Estimates, from a fitted model

# ML-estimated shear modulus [GPa]
Ru₃I (ruthenium iodide) 55
O1 Ru2 Si1 Y1 (#63) 86
Mn2.43Fe0.47Ca0.084Mg0.036Al1.98Si3O12 96
LiCs₂AuF₆ (lithium cesium gold fluoride) 13.6
I2O8PRb 16.3
Cr2Cu2H2O9 24.9
intermetallic LaLi₂ 8.6
C1 In1 59
Ni3 P3 Pt4 (#62) 43.5
intermetallic MgPt₂ (#194) 62
Nd₂CaAl₂O₇ (neodymium calcium aluminum oxide) 107
Dy₂PbO₅ (dysprosium lead oxide) 59
intermetallic MoNbNi 90
AsF3 7.0
intermetallic TaPb₂ 28.6